Machine-learning estimates, not calculations

According to ML-estimated HSE06, the first-neighbour pair formed by Mg on the Sn sublattice and Mg at a site normally held by Sn in rutile SnO2 (remark: shallow levels aren't counted) has a E(-3/-4) − E_VBM of 2.66 eV. At the estimated HSE06 level, N at a site normally held by O directly beside the Sc-on-Ga substitution in β-Ga2O3 (remark: shallow levels aren't counted) shows a transition level above valence band (0/-1) of 2.42 eV. At the ML-HSE level, the vanadium interstitial next to a N dopant on an O site in rutile TiO2 (remark: shallow levels aren't counted) shows a (7+/2+) level relative to the valence band maximum of 1.36 eV. According to ML-predicted HSE06, the Ge_Si-Cu_i pair in 4H-SiC [P63mc] (remark: shallow levels aren't counted) has a E(+1/-1) − E_VBM of 2.7 eV. According to ML-predicted HSE06, Lu occupying one Hf site directly beside substitutional Sc on the Hf site in polar orthorhombic HfO2 (remark: shallow levels aren't counted) has a thermodynamic +2/+1 level above the valence band of 0.41 eV. According to surrogate HSE06, Be substituting for Ga immediately neighbouring the Na_Ga substitutional defect in wurtzite GaN (remark: shallow levels aren't counted) has a ε(-1/-2) referenced to the valence band edge of 1.14 eV. According to ML-HSE06, a complex of Ag at an Al site and a Zn_Al substitution in sapphire (Al2O3) (remark: shallow levels aren't counted) has a transition level above valence band (+2/+1) of 0.06 eV. At the ML-estimated HSE06 level, substitutional As on the B sublattice next to Sb replacing a B atom in zinc-blende BN (remark: shallow levels aren't counted) shows a +4/+2 level relative to the VBM of 2.17 eV. At the ML-predicted HSE06 level, Re at a site normally held by In next to Lu substituting for Zn in InGaZnO4 [P2/m] (an ordered alloy) (remark: shallow levels aren't counted) shows a ε(+4/+3) − E_V of 1.43 eV. At the surrogate HSE06 level, an extra K atom between lattice sites with Ge at a site normally held by Si as its nearest neighbour in β-Si3N4 [P63/m] (remark: shallow levels aren't counted) shows a ε(+1/-1) − E_V of 3.79 eV. At the ML-HSE06 level, beryllium on the yttrium site beside arsenic in place of one oxygen atom in bixbyite Y2O3 (remark: shallow levels aren't counted) shows a ε(-1/-2) − E_V of 3.38 eV. According to ML-HSE06, Cd on Sc's site next to a vacancy of Sc in cubic Sc2O3 [Ia-3] (remark: shallow levels aren't counted) has a location of ε(-1/-2) above the valence band edge of 2.06 eV. At the ML-predicted HSE06 level, Ga at an Al site next to Sn at an Al site in wurtzite AlN (remark: shallow levels aren't counted) shows a thermodynamic charge transition level (+1/-1) from the valence band of 4.49 eV. At the ML-predicted HSE06 level, a complex of an I atom occupying an O site and a Li interstitial in monoclinic ZrO2 (remark: shallow levels aren't counted) shows a transition level for +2/0 relative to the VBM of 4.5 eV. At the ML-estimated HSE06 level, Ag on Hf's site next to Y on Hf's site in HfZrO4 [Pc] (an ordered alloy) (remark: shallow levels aren't counted) shows a -3/-4 level, VBM-referenced of 1.96 eV. According to ML-predicted HSE06, an extra, interstitial Li atom beside interstitial Cl in diamond cubic Si [Fd-3m] (remark: shallow levels aren't counted) has a +1/0 charge-state transition energy above the VBM of 0.82 eV.